Approximate values from a learned model for possibly hypothetical materials (not first-principles results).

Calculations on a CaGa₂Se₂S₂(011) slab [Cccm, No. 66] with ML-r²SCAN+rVV10 yield an ionization potential of 6.5 eV.